Estimates for ideal, clean interfaces

F-43m AlAs(100) on I4/mmm Ca2ZnN2(001) | estimated r2SCAN+rVV10 | work of separation 1.51 J/m²
HfTe<sub>3</sub>(001) [P2<sub>1</sub>/m]/La(0001) [P6<sub>3</sub>/mmc] | estimated r2SCAN+rVV10 | work of separation 2.09 J/m²
NbO(100) [Pm-3m]/Pd<sub>3</sub>S(001) [Cmcm] | estimated r2SCAN+rVV10 | work of separation 3.23 J/m²
Ag<sub>2</sub>ZnSnS<sub>4</sub>(103) [I-42m]/HoNiSb(110) [F-43m] | estimated r2SCAN+rVV10 | work of separation 1.61 J/m²
Ni<sub>3</sub>N(0001) [P6<sub>3</sub>22]/CoB(001) [Pnma] | estimated r2SCAN+rVV10 | work of separation 4.62 J/m²
Cu(110) [Fm-3m]/Ni<sub>3</sub>Si(100) [Pm-3m] | estimated r2SCAN+rVV10 | work of separation 4.25 J/m²
film of Al(001) on LaB<sub>6</sub>(111) (calcium hexaboride type) | estimated r2SCAN+rVV10 (remark: this method has passed no lab check, and failed one on pairs that react) | work of separation 1.43 J/m²
HfW<sub>2</sub>(100) [Fd-3m]/YB<sub>2</sub>(11-20) [P6/mmm] | estimated r2SCAN+rVV10 | work of separation 3.94 J/m²
CaPtF<sub>6</sub>(12-32) [R-3]/BP(110) [F-43m] | estimated r2SCAN+rVV10 | work of separation 0.72 J/m²
VN(100) [Fm-3m]/Ni(110) [Fm-3m] | estimated r2SCAN+rVV10 | work of separation 2.99 J/m²
Ir(111) [Fm-3m]/RbO(011) [Immm] | estimated r2SCAN+rVV10 (remark: this method failed a lab check: work of separation) | work of separation 0.76 J/m²
I4/mmm Gd2BiO2(101) on P63/mmc Ti(0001) | estimated r2SCAN+rVV10 | work of separation 2.86 J/m²
I41/amd WB(001) on P42/nmc ZrO2(001) | estimated r2SCAN+rVV10 (remark: this method failed a lab check: work of separation) | work of separation 1.65 J/m²
film of TiN(001) on MgB-terminated MgB<sub>2</sub>(10−14) (aluminium diboride type) | estimated r2SCAN+rVV10 (remark: this method has passed no lab check, and failed one on pairs that react) | work of separation 1.56 J/m²
film of AgMg(110) on WB(110) (α-MoB type) | estimated r2SCAN+rVV10 (remark: this method has passed no lab check, and failed one on pairs that react) | work of separation 2.45 J/m²
Fd-3m YPt2(110) on P63/mmc Mo2GaC(0001) | estimated r2SCAN+rVV10 | work of separation 4.14 J/m²